# Values estimated by a neural network for known or invented materials (not first-principles results)

ML-DFT (r2SCAN) gives ZnBaN2O7 (P21/c) an electron effective mass of 5 m_e.
ML-DFT (r2SCAN) gives Bi5Ga18EuON23 (P1) a shear modulus of 63 GPa.
ML-DFT (r2SCAN) predicts that Ta4SbSe (Cmmm) has a shear modulus of 39 GPa.
ML-PBEsol + spin-orbit coupling gives the Ba-Au-Tl compound BaAu3Tl3 (Pmmn) a resistivity at 300 K of 54 μΩ cm.
ML-DFT (r2SCAN) predicts that GdYV2O8 (gadolinium yttrium vanadium oxide) (I-4m2) has an electron effective mass of 1.1 m_e.
ML-r2SCAN with HSE06 band edges predicts that Hf4CuSi4/gallium nitride (0001) (remark: this method failed a lab check) has an electron barrier of 0.3 eV.
ML-DFT (r2SCAN) predicts that the (112) surface plane of La-Y-Cu compound LaY3Cu4 (P4/mmm) has a surface energy of 1.1 J/m2.
ML-RPBE gives the (10-12) surface plane of Hg-Cd-Sn compound Hg6CdSn (P-6m2) an adsorption energy of N by RPBE of 2.1 eV.
ML-r2SCAN+rVV10 gives Pd2Ag5Cd3Mg5Sr2 (Pmmm) a formation energy of -0.3 eV/atom.
an ML model of a dielectric-dependent hybrid + spin-orbit coupling predicts that β-(InxGa1−x)2O3 (x = 0.125)/β-(AlxGa1−x)2O3 (x = 0.625), (−201) orientation, at the in-plane lattice constant of β-In0.25Ga1.75O3 (remark: this method failed a lab check) has an electron barrier from the first layer into the second of 1.0 eV.
ML-r2SCAN+rVV10 gives amorphous Ta60Ba22Zr18 oxide (remark: a learned potential made the glass) a Young's modulus of 79 GPa.
ML-RPBE predicts that the (11-20) surface plane of VRe4N3 (vanadium rhenium nitride) (P-6m2) has an adsorption energy of H by RPBE of -0.8 eV.
ML-DFT (r2SCAN) predicts that Al6GaMg3PO12 (R3m) has an electron effective mass of 0.4 m_e.
ML-DFT (r2SCAN) predicts that Hf on GaN(10-10) has an interface energy of -2.6 J/m².
ML-r2SCAN+rVV10 with HSE06 band edges predicts that a film of silicon carbide (110) (F-43m) on tin selenide (100) (Pnma) has a valence offset (film less substrate) of -0.9 eV.
ML-hybrid DFT (HSE06) predicts that InTbSiO5 (C2/c) (remark: 4f levels left out) has an estimated band gap of 4.9 eV.